Surrogate-model predictions

compound  theory  remark  W_sep [J m-2]
P-3m1 Zr5Te6(11-20) on Pnma Sr3GeO(100)  ML-r2SCAN+rVV10  this method failed a lab check: work of separation  1.07
Pt(111) on Ta2Si(112) (CuAl2 structure)  ML-r2SCAN+rVV10  this method has passed no lab check, and failed one on pairs that react  4.86
LuRh2(111) (Fd-3m) with a rhenium(10-10) (P63/mmc) overlayer  ML-r2SCAN+rVV10  -  4.56
lead titanate (100) (Pm-3m) with a rhenium(0001) (P63/mmc) overlayer  ML-r2SCAN+rVV10  this method failed a lab check: work of separation  1.96
P-3m1 Co2AlSi2(0001) on Pnma SrZnO2(001)  ML-r2SCAN+rVV10  this method failed a lab check: work of separation  1.77
Fd-3m YPt2(110) on P6/mmm LaGa2(0001)  ML-r2SCAN+rVV10  -  3.05
palladium silicide (11-21) (P-62m) with a NbIr3(111) (Pm-3m) overlayer  ML-r2SCAN+rVV10  -  4.22
Im-3m Nb(111) on R-3m NiCl2(0001)  ML-r2SCAN+rVV10  this method failed a lab check: work of separation  0.68
rubidium oxide (110) (Fm-3m) with a trimolybdenum silicide (110) (Pm-3n) overlayer  ML-r2SCAN+rVV10  this method failed a lab check: work of separation  2.02
lanthanum tristannide (110) (Pm-3m) with a LiPd(0001) (P-6m2) overlayer  ML-r2SCAN+rVV10  -  2.16
Pm-3m NbIr3(111) on I4/mcm Zr2Ni(110)  ML-r2SCAN+rVV10  -  5.45
P42/mnm MgF2(100) on Pnma GeS(100)  ML-r2SCAN+rVV10  -  0.28
gold(100) (Fm-3m) with a rhodium(100) (Fm-3m) overlayer  ML-r2SCAN+rVV10  -  3.48
interface between aluminum(111) and scandium nitride (001)  ML-r2SCAN+rVV10  this method failed its lab check  1.17
Pt2B(10-10) (P63/mmc) with a Hf3Te2(001) (I4/mmm) overlayer  ML-r2SCAN+rVV10  -  0.85
Fm-3m Pd(110) on P4/mmm TaRu(101)  ML-r2SCAN+rVV10  -  4.71